Surrogate-model predictions

According to ML-estimated r2SCAN+rVV10, fcc Al(100)/tetragonal MgH2(110) (remark: this method failed a lab check: work of separation) has a work of separation of 0.67 J m-2.
At the ML-estimated r2SCAN+rVV10 level, tetragonal MnIr(112)/trigonal Ge2Sb2Te5(0001) (remark: this method failed a lab check: work of separation) shows a work of separation of 1.72 J m-2.
According to ML-estimated r2SCAN+rVV10, P63/mmc Zr(10-10) on P-3m1 Ho2O2Se(0001) (remark: this method failed a lab check: work of separation) has a work of separation of 2.31 J m-2.
According to ML-estimated r2SCAN+rVV10, rock-salt InTe(100)/β-Mo2N(101) has a work of separation of 2.64 J m-2.
According to ML-estimated r2SCAN+rVV10, cubic TiW(100) [bcc (100)]/orthorhombic V3B4(001) has a work of separation of 4.61 J m-2.
According to ML-estimated r2SCAN+rVV10, cubic LaCd(100)/tetragonal WSi2(110) has a work of separation of 2.94 J m-2.
According to ML-estimated r2SCAN+rVV10, Sn-terminated orthorhombic perovskite-type SrSnO3(010) covered by Cu(001) (remark: this method failed a lab check: a work of adhesion's change between two substrates) has a work of separation of 1.7 J m-2.
According to ML-estimated r2SCAN+rVV10, Pm-3m SrTl(110) on Fm-3m Al(110) has a work of separation of 1.74 J m-2.